The numbers that follow are not calculations or measurements: all are machine-learned estimates of what the specified method would give. Some random noise has been added.

The ML-HSE06 data give the pair binding energy for one Ti atom in an interstitial position in the first coordination shell of the O_i defect in quartz-type GeO2 (remark: all defects neutral) as about 4.4 eV.
The ML-HSE06 functional places the neutral binding energy (referenced to the two isolated neutral defects, positive if pairing is favoured) for one Br atom in place of a host Te atom and one As atom in place of a host Zn atom in adjacent positions in the zinc-blende ZnTe lattice at 0.9 eV.
Checked the ML-HSE06 binding energy (energy released when two neutral defects form a neutral pair) for zinc-blende GaAs with the P-on-As substitution sitting right next to Ru at a site normally held by Ga and got 0.3 eV.
At the ML-HSE06 level, the complex binding energy (sum of the two neutral formation energies minus that of the neutral pair) for the nearest-neighbour configuration of an interstitial Ta atom and one Zn atom in place of a host Si atom in 3C-SiC is 3.9 eV.
At the ML-HSE06 level, the neutral complex binding energy for a complex of a single O vacancy and an empty O lattice site at nearest-neighbour separation in hafnon, HfSiO4 is 1.00 eV.
[ML-HSE06] The pair binding energy for Pd on the In sublattice and one O atom in an interstitial position on neighbouring sites in bixbyite In2O3 (remark: all defects neutral) is -0.48 eV.
For Ba at a site normally held by Sn in the first coordination shell of an extra Fe atom between lattice sites in litharge-type SnO (remark: all defects neutral), the ML-HSE06 pair binding energy is about 0.9 eV.
The short answer is that the ML-HSE06 pair binding energy (energy of the isolated neutral defects minus that of the neutral pair) for monolayer WSe2 with an extra Mn atom on the monolayer sitting right next to an extra Ni atom on the monolayer is 2.0 eV.
Checked the ML-HSE06 pair stabilization energy (energy saved by combining two neutral defects into a neutral complex) for a single Ga atom replacing C directly beside Bi on a host lattice site in diamond and got 3.2 eV.
As for one La atom in place of a host B atom and a single Fe interstitial on neighbouring sites in BN (P63/mmc) (remark: all defects neutral), the defect-pair binding energy with ML-HSE06 comes out at 2.5 eV.
In the ML-HSE06 description of the nearest-neighbour configuration of Ni at an interstitial site and Se occupying one O site in SrTiO3 (I4/mcm) (remark: all defects neutral), the pair binding energy is 0.4 eV.
Estimated pair binding energy (neutral charge states, negative if unbound) for the Sb-on-Al substitution immediately neighbouring an extra Na atom between lattice sites in zinc-blende AlAs (ML-HSE06): 0.8 eV.
Applied to a pair of adjacent defects in monolayer WS2 comprising an added Ni atom on top of the layer and H occupying one S site, ML-HSE06 gives the binding energy (neutral pair relative to its separate neutral parts, positive if bound) as 2.1 eV.
For Cu substituting for In immediately neighbouring the Hf_i defect in InGaAs2 (P-4m2), we find the ML-HSE06 binding energy (drop in energy from two distant neutral defects to one neutral pair) to be 1.8 eV.
The pair binding strength (energy by which the neutral pair lies below its separate neutral constituents) obtained with ML-HSE06 for the first-neighbour pair formed by Sc at an interstitial site and a vacant N site in orthorhombic Si2N2O is 3.08 eV.
